# Predictions of a model fitted to DFT for known or invented materials (not simulated directly)

Task: estimate the ML-r2SCAN result for TlZnScS3 in Cmcm.
Answer: ε∞ (r2SCAN) 6.71

Task: estimate the ML-r2SCAN result for Heusler Co2FeSi.
Answer: average linear thermal expansivity at room temperature 7.9 ppm/°C

Q: What does ML-r2SCAN give for Al2O3 with a CoTc metal gate (remark: a learned potential made the glass; this method failed a lab check)?
A: The WF_eff is 4.35 eV.

Q: What does ML-r2SCAN+rVV10 with HSE06 band edges give for Si replacing Se in RbAuPSeS2 in C2/m (remark: further charges may be stable)?
A: The (1+/0) donor level above the valence band is 0.63 eV.

Q: What does ML-HSE06 give for PdTeBr2 in P-1?
A: The estimated band-gap energy is 1.30 eV.

Task: estimate the ML-r2SCAN+rVV10 result for rhombohedral CaSnF6 (01-12) on top of chalcopyrite MgGeAs2 (100) (remark: this method failed a lab check).
Answer: work of separation 0.84 J/m^2

Q: What does ML-r2SCAN give for a (010) slab of Zr3AuCl in Cmmm?
A: The WF is 3.50 eV.

Q: What does ML-r2SCAN+rVV10 give for a (11-21) slab of Ra6PtTi5O18 in P3m1?
A: The IP is 4.40 eV.

Task: estimate the ML-r2SCAN+rVV10 with HSE06 band edges result for loellingite FeAs2 (010) covered by half-Heusler NbFeSb (110).
Answer: valence-band offset (NbFeSb minus FeAs2) 0.42 eV

Task: estimate the ML model of a dielectric-dependent hybrid+SOC result for the SrSn0.25Ti0.75O3/BiGa0.25Sc0.75O3 heterojunction, (001) orientation, at the in-plane lattice constant of SrSnO3 (remark: this method failed a lab check).
Answer: valence-band offset (SrSn0.25Ti0.75O3 minus BiGa0.25Sc0.75O3) -0.73 eV

Q: What does ML-r2SCAN with HSE06's shift give for 94.2B2O3–5.8SiO2 glass (mol%) (remark: a learned potential made the glass; this method failed a lab check)?
A: The estimated E_Tauc is 8.05 eV.

Task: estimate the ML-r2SCAN with HSE06 band edges result for Y replacing Ca in orthorhombic Ca2Ge (remark: further charges may be stable).
Answer: (1+/0) donor level above the valence band 0.71 eV

Q: What does ML-HSE06+SOC give for the Al0.5625Ga0.4375As/Al0.875Ga0.125P0.625Sb0.375 heterojunction, (001) orientation, at the in-plane lattice constant of GaAs0.25P0.75 (remark: this method failed a lab check)?
A: The conduction-band offset (Al0.875Ga0.125P0.625Sb0.375 minus Al0.5625Ga0.4375As) is -0.35 eV.

Q: What does ML-r2SCAN+rVV10 give for a (110) slab of Ti2Co2SnTe in I-42d?
A: The IP is 4.36 eV.

Q: What does ML-r2SCAN+rVV10 give for a (101) slab of ordered MgTe0.5S0.5 in I-42d?
A: The IP is 5.90 eV.

Q: What does ML-HSE06 give for RbSr(CO3)F in P-6m2?
A: The electronic dielectric constant is 2.26.

Task: estimate the ML-r2SCAN+rVV10 result for a (11-20) slab of Ca2OCl2 in R-3m.
Answer: surface energy σ 0.66 J/m^2

Q: What does ML-r2SCAN give for Co3Ru on amorphous ZrO2 (remark: a learned potential made the glass; this method failed a lab check)?
A: The WF_eff is 4.43 eV.

Q: What does ML-r2SCAN give for Y2CuS in Cmcm?
A: The enthalpy of formation is -1.26 eV atom⁻¹.

Q: What does ML-r2SCAN give for Al0.41Sr0.23Lu0.19Hf0.17O0.602N0.579 glass (remark: a learned potential made the glass)?
A: The εs is 14.0.

Q: What does ML-HSE06+SOC give for the Hg0.0625Mg0.9375Te/Hg0.0625Cd0.4375Mg0.5Te heterojunction, (001) orientation, at the in-plane lattice constant of Zn0.0625Mg0.9375Te (remark: this method failed a lab check)?
A: The valence-band offset (Hg0.0625Mg0.9375Te minus Hg0.0625Cd0.4375Mg0.5Te) is -0.33 eV.

Task: estimate the ML-r2SCAN result for Ba2PtLaO6 in P6/mmm.
Answer: enthalpy of formation -2.37 eV atom⁻¹

Task: estimate the ML-r2SCAN+rVV10 result for Tb6HgTe4 in C2/m (remark: 4f levels left out).
Answer: estimated band-gap energy 0.00 eV

Q: What does ML-DD-RSH-CAM with spin-orbit coupling give for BaB4S7 in Pmn21?
A: The estimated band-gap energy is 4.05 eV.

Task: estimate the ML-r2SCAN+rVV10 result for 62.6P2O5–37.4SrO glass (mol%) (remark: a learned potential made the glass).
Answer: mass density 3.03 g/cc

Q: What does ML-r2SCAN give for LaCo2GeP in I4mm?
A: The estimated band-gap energy is 0.00 eV.

Q: What does ML-r2SCAN give for a neutral vacant O site in CuCd5O6 in C2/m (under oxygen-rich conditions)?
A: The ΔEf is 2.33 eV.

Q: What does ML-r2SCAN give for dilute-limit Al incorporation in face-centered cubic Pd?
A: The solution energy referenced to the solute's elemental chemical potential is -2.68 eV.

Task: estimate the ML-r2SCAN, from the Fermi surface result for LaPd2Ge2 in C2/c.
Answer: average plasma frequency 3.56 eV

Task: estimate the ML-r2SCAN+rVV10 with HSE06 band edges result for Pb(111) on MgSiN2(100) (β-NaFeO2 structure).
Answer: n-type SBH 3.25 eV

Task: estimate the ML-r2SCAN result for a Co/InGaAs2 (001) Schottky junction.
Answer: γ_int 1.79 J/m^2

Q: What does ML-r2SCAN+rVV10 give for C42Si33H25 glass (2.416 g/cc) (remark: a learned potential made the glass)?
A: The energy of formation is 0.07 eV atom⁻¹.